Within ML-r2SCAN, Ir4AgCu2Nb2Se12 [P-6m2] is found to have an αV/3 at 300 K of 10 ppm/°C. Ti7Rh6 [R-3m] was studied in ML-r2SCAN, where its predicted E_gap equals 0.0 eV. AlNiGd3S7 [P6_3] was studied in ML-r2SCAN and HSE06, where its high-frequency dielectric constant ε∞ equals 6.3. the C12H12BIN8Pb(010) surface [P-1] (from the bulk band edges) was studied in ML-HSE06, where its valence band maximum below the vacuum level equals 6.4 eV. Bi3Zr12LaF60 [P-1] was studied in ML-r2SCAN, where its hole effective mass mh* equals 19 mₑ. The Ti_S + S_Ti antisite pair in Ti2Te3S [C2/m] (charge: 0) was studied in ML-r2SCAN+rVV10, where its formation energy of a close antisite pair equals 3.8 eV. Within ML-r2SCAN+rVV10, a-Ta0.63Al0.23Ge0.14O2.2 (remark: a learned potential made the glass) is found to have an elastic modulus of 91 GPa. Within ML-r2SCAN, La2AgIn [Fm-3m] is found to have an intraband plasma frequency of 2.7 eV. Within ML-r2SCAN, quasi-harmonic to first order, LiCa2NiN2 [P1] is found to have a r²SCAN orientation-averaged coefficient of linear thermal expansion at 300 K of 12 ppm/°C. a-Ge0.56Se0.25Si0.19 was studied in ML-r2SCAN+rVV10 (remark: a learned potential made the glass), where its mass density (ρ) equals 4.5 g cm⁻³. Within ML-r2SCAN with HSE06 band edges, a Ca5Ge3/BAs(001) stack (remark: this method failed a lab check) is found to have a Schottky barrier Φn of 1.3 eV. The (100) surface of Pt5Se8 [F-43m] was studied in ML-r2SCAN, where its γ_surf equals 0.5 J m-2. Ta5Ga2Ge [I4/mcm] was studied in ML-r2SCAN, where its formation energy equals -0.4 eV atom⁻¹. ZrBa2B2O7 [P-42_1m] was studied in ML-r2SCAN, where its modulus of rigidity (G) equals 57 GPa. Within ML-r2SCAN, InMgSr2 [Cmcm] is found to have a predicted E_gap of 0.0 eV. Within ML-HSE06, ScAg2BO4 [Pc] is found to have a predicted E_gap of 2.6 eV.